Estimates, from a fitted model

For each compound: ML-estimated characteristic Debye temperature [K]; ML-estimated bulk modulus B [GPa]; ML-estimated thermal conductivity [W/(m K)]
Nb2Ge, 424, 184, 19.4
Au0.77Fe0.23, 179, 153, 25.0
Co0.83Ni0.17Sb3, 295, 96, 4.87
Ca3Co4Ge4, 342, 87, 6.6
Zn2LaBi2Se2O4, 254, 69, 1.23
Ni0.44Cu0.56, 390, 158, 121
ZnInCuS3, 287, 71, 2.86
AsP2, 274, 29.9, 14.7
HoCuBi, 229, 71, 2.19
ZrCuSn6Cl18, 174, 19.5, 0.53
BaZn11, 331, 69, 28.1
Si2Ru, 600, 199, 16.8
InPb, 100, 35.9, 31.4
Zn3Al2Ge6O18, 500, 134, 5.2
TbRh3Ge (Pm-3m), 314, 164, 10.0
YbFe2Sn2, 233, 74, 6.4